Rough figures, taken from calculations and perturbed at random

crystal, space group, system, theory, remark, result
4H-silicon carbide, -, N_i–O_i center, approximate HSE, N_i–O_i can rearrange into a lower defect; at or just beyond a band edge in HSE06, (−/3−) CTL above the VBM 3.1 eV
monoclinic HfO2, P21/c, Si on Hf's site next to W on Hf's site, approximate HSE, -, (0/−) CTL above the VBM 5.08 eV